| Crystal | Symmetry | System | Theory | Remark | Result |
|---|---|---|---|---|---|
| 1L-MoSSe (Se side down) on a Cu<sub>3</sub>Au(111) electrode | - | - | ML-r2SCAN+rVV10 | - | ideal work of separation (unrelaxed) 0.75 J m⁻² |
| bilayer LiReO<sub>2</sub>F<sub>4</sub> | - | - | ML-r2SCAN+rVV10 | this method failed a lab check | reversible work of separation per unit interface area 0.296 J m⁻² |
| NbHfCN | No. 166 | - | ML-DFT (r2SCAN) | - | unscreened plasma frequency 5.93 eV |
| LaMnSi<sub>5</sub>Rh<sub>3</sub>W<sub>4</sub> | No. 115 | - | ML-DFT (r2SCAN) | - | unscreened plasma frequency 2.18 eV |
| Mo3C | Cmcm | (021) surface | ML-DFT (r2SCAN) | - | E<sub>vac</sub> − E<sub>F</sub> 4.28 eV |
| Zn<sub>2</sub>MgP<sub>2</sub> | No. 105 | - | ML-DFT (r2SCAN) | - | shear modulus G 36.3 GPa |
| PbSrLi<sub>2</sub>O<sub>4</sub> | No. 121 | - | ML-DFT (r2SCAN) | - | CBM effective mass 0.47 m0 |
| a-Al<sub>2</sub>O<sub>3</sub> covered by AlBa | - | - | ML-DFT (r2SCAN) | a learned potential made the glass; this method failed a lab check | WF_eff 3.26 eV |